Values estimated by a neural network for known or invented materials (not calculations).

When C18H30Sn8NiO10 (space group P-1, #2) is calculated with ML-r²SCAN+rVV10, the hole effective mass mh* is 5 m_e.

When amorphous Fe54Bi33Te13 oxide is calculated with ML-r2SCAN meta-GGA (remark: a learned potential made the glass), the zero-frequency dielectric constant is 21.

When amorphous Si0.44Y0.39Ta0.17O1.17N0.48 is calculated with ML-r2SCAN meta-GGA (remark: a learned potential made the glass), the formation energy per atom is -2.7 eV/atom.

When the (010) intermetallic NiCoAl2 surface (space group P21/m, #11) is calculated with ML-r2SCAN meta-GGA, the surface energy γ is 2.0 J/m².

We ran ML-r2SCAN meta-GGA on intermetallic PdAu2Al6 (space group Immm, #71) and found that its predicted energy band gap is 0.0 eV.

When CuS/Ge (111) is calculated with ML-r2SCAN meta-GGA, the interfacial energy γ is 0.2 J/m².

We ran ML-r2SCAN meta-GGA on the (010) surface of AlMo3N5 (space group Pmn21) and found that its electron work function is 4.0 eV.

When Al4H8O20Y4Zn4 (space group P1, #1) is calculated with ML-r²SCAN+rVV10, the predicted energy band gap is 3.9 eV.